Estimated by a model fitted to DFT

formula & case & theory & result \\
\hline
TiO2 & mobile interstitial Mo carrying total charge +4, rutile & ML-r2SCAN & migration barrier 1.57 eV \\
ZrO2 & Mo interstitial in charge state +6, tetragonal & estimated r2SCAN & activation energy for migration 3.14 eV \\